Neural-network predictions for real and hypothetical materials:

Calculations on Hf3Sr4S10 (space group I4/mmm) with ML-r2SCAN+rVV10 yield a bulk modulus B_0 of 76 GPa. Calculations on Rb7KO12 (space group Fdd2) with ML-DFT (r2SCAN) yield a bulk modulus B_0 of 23.7 GPa. Calculations on Co7TiLa14Sr (space group I41/amd) with ML-DFT (r2SCAN) yield a bulk modulus B_0 of 31.6 GPa. Calculations on Th3YC2N2 (space group R-3m) with ML-DFT (r2SCAN) yield a bulk modulus B_0 of 160 GPa.